Machine-learning estimates for possibly hypothetical materials

Within ML-HSE06, Nb on Zr's site in Lu2ZrO5 in Cmcm (remark: further charges may be stable) is found to have a transition level above valence band (0/-1) of 4.9 eV.